Calculated results with some random noise added

formula; symmetry; case; theory; remark; result
rutile tin dioxide; #136; Al–Ta defect pair (Al_Sn–Ta_Sn); approximate hybrid DFT (HSE06); -; association energy for (Al_Sn-Ta_Sn)^+1 formed from Al_Sn^0 + Ta_Sn^+1 (positive means attraction) -0.27 eV
baddeleyite-type hafnium oxide; -; F–Zr defect pair (F_O–Zr_Hf); approximate hybrid DFT (HSE06); -; trap level E_t − E_v (+1/0) 5.43 eV
zirconium silicate; #141; He_i migration, zircon-type, net charge 0; approximate hybrid DFT (HSE06); -; migration energy along [0 0 1] 0.08 eV
gallium antimonide; -; W_i migration, net charge 0; approximate DFT (r2SCAN); "At the highest saddle the closed shell isn't the lowest electronic state; If the spin changes on the way, to 2 unpaired electrons, the barrier in r2SCAN in the smaller cell could be as low as 1.24 eV; In r2SCAN, in the smaller cell, this record's own spin lies at only 1.50 eV at the highest saddle of the path with 2 unpaired electrons; If the spin changes on the way, to 4 unpaired electrons, the barrier in HSE06 could be as low as 1.10 eV"; migration barrier for 3D diffusion 1.83 eV
monoclinic zirconia; #14; C–Ca defect pair (C_O–Ca_Zr); approximate hybrid DFT (HSE06); -; trap level E_t − E_v (-1/-2) 3.7 eV
titanium dioxide; #136; interstitial vanadium diffusion, rutile, net charge +5; approximate DFT (r2SCAN); In r2SCAN a form with the displaced host atom further from the guest, or the host further rearranged, lies up to 0.3 eV below the lowest compact form; migration energy along [0 0 1] 0.49 eV
sapphire (alumina); -; F–H defect pair (F_O–H_i); approximate hybrid DFT (HSE06); -; trap level E_t − E_v (+2/0) 5.05 eV
2H-tungsten diselenide; -; Cl–Re defect pair (Cl_Se–Re_W); approximate hybrid DFT (HSE06); the donor level of Re_W is probably too deep; association energy for neutral pair from neutral constituents (positive means attraction) 0.59 eV
wurtzite AlN; P63mc; Mg on Al's site next to O on N's site; approximate hybrid DFT (HSE06); -; association energy for neutral pair from neutral constituents (positive means attraction) 5.71 eV
c-boron nitride; -; Mg–vacancy defect pair (Mg_B–V_B); approximate hybrid DFT (HSE06); "Mg_B–v_B(-4) may not be converged; Mg_B–v_B can rearrange into a lower defect; v_B(-3) may not be converged"; association energy for (Mg_B-V_B)^-4 formed from Mg_B^-1 + V_B^-3 (positive means attraction) -1.84 eV
silicon; -; P–H defect pair (P_Si–H_i); approximate hybrid DFT (HSE06); -; association energy for (P_Si-H_i)^+2 formed from P_Si^+1 + H_i^+1 (positive means attraction) -0.3 eV
low quartz (silica); -; Hf–Sn defect pair (Hf_Si–Sn_Si); approximate hybrid DFT (HSE06); the host may rearrange around Hf_Si–Sn_Si(-1); trap level E_t − E_v (0/-1) 6.37 eV
CaF2; Fm-3m; vacancy of F next to a vacancy of F; approximate hybrid DFT (HSE06); -; association energy for (V_F-V_F)^+1 formed from V_F^0 + V_F^+1 (positive means attraction) 0.25 eV
zinc-blende SiGe; -; vacancy–F defect pair (V_Ge–F_i), long-range-ordered alloy; approximate hybrid DFT (HSE06); v_Ge–F_i can rearrange into a lower defect; trap depth E_c − E_t (-1/-2) 0.51 eV
IGZO; #10; vacancy–H defect pair (V_Zn–H_i), long-range-ordered alloy; approximate hybrid DFT (HSE06); the host may rearrange around v_Zn–H_i(+1); trap level E_t − E_v (+1/-1) 0.64 eV
gallium nitride; -; Be–H defect pair (Be_Ga–H_i); approximate hybrid DFT (HSE06); -; association energy for neutral pair from neutral constituents (positive means attraction) 4.91 eV
wurtzite ZnO; P63mc; F on O's site next to interstitial H; approximate hybrid DFT (HSE06); F_O–H_i(+2) is lower with its parts further apart; association energy for (F_O-H_i)^+2 formed from F_O^+1 + H_i^+1 (positive means attraction) -1.21 eV
gallium arsenide; -; Be–Mg defect pair (Be_Ga–Mg_Ga); approximate hybrid DFT (HSE06); -; association energy for E_F at the CBM (positive means attraction) -0.66 eV
bixbyite indium oxide; #206; Sn–O defect pair (Sn_In–O_i); approximate hybrid DFT (HSE06); -; association energy for (Sn_In-O_i)^-1 formed from Sn_In^+1 + O_i^-2 (positive means attraction) 0.98 eV
2H-molybdenum disulfide; -; Ta–vacancy defect pair (Ta_Mo–V_S); approximate hybrid DFT (HSE06); at or just beyond a band edge in HSE06; trap level E_t − E_v (0/-1) 0.06 eV
zircon-type hafnium silicate; -; B–F defect pair (B_Si–F_O); approximate hybrid DFT (HSE06); -; association energy for (B_Si-F_O)^+1 formed from B_Si^0 + F_O^+1 (positive means attraction) 1.12 eV
gallium oxide; #12; Pt_i migration, β-phase, doubly positive; approximate DFT (r2SCAN); -; migration energy along [0 1 0] 1.33 eV
4H-silicon carbide; #186; Al dopant on a Si site adjacent to a vanadium dopant on a Si site; approximate hybrid DFT (HSE06); -; association energy for E_F at midgap (positive means attraction) 0.35 eV
C; Fd-3m; Ge on C's site next to interstitial C; approximate hybrid DFT (HSE06); Ge_C–C_i(-2) may not be converged; trap level E_t − E_v (-1/-2) 4.89 eV
hexagonal germanium dioxide; -; N–N defect pair (N_O–N_O); approximate hybrid DFT (HSE06); the host may rearrange around N_O–N_O(+2); association energy for (N_O-N_O)^+2 formed from N_O^+1 + N_O^+1 (positive means attraction) 2.9 eV
gallium phosphide; -; S–vacancy defect pair (S_P–V_Ga); approximate hybrid DFT (HSE06); -; trap level E_t − E_v (0/-1) 0.54 eV
zinc selenide; -; As_i migration, singly positive; approximate DFT (r2SCAN); -; migration barrier for 3D diffusion 0.84 eV
hexagonal lanthanum oxide; #164; vacancy–vacancy defect pair (V_O–V_O); approximate hybrid DFT (HSE06); -; trap depth E_c − E_t (+2/+1) 1.55 eV
cubic boron arsenide; -; Be–Si defect pair (Be_B–Si_As); approximate hybrid DFT (HSE06); -; association energy for (Be_B-Si_As)^0 formed from Be_B^-1 + Si_As^-1 + 2 h⁺ (positive means attraction) 0 eV
cubic Y2O3; Ia-3; N on O's site next to a vacancy of O; approximate hybrid DFT (HSE06); -; association energy for (N_O-V_O)^-1 formed from N_O^-1 + V_O^0 (positive means attraction) -0.36 eV
HZO; #7; Ti–Y defect pair (Ti_Hf–Y_Zr), long-range-ordered alloy; approximate hybrid DFT (HSE06); -; trap level E_t − E_v (0/-1) 0.48 eV
germanium; -; vacancy-assisted diffusion of substitutional P on Ge sites, singly negative; approximate DFT (r2SCAN); At the lowest form or the saddle a carrier is only weakly bound, and spreads over much of the supercell; migration barrier for 3D diffusion 0.78 eV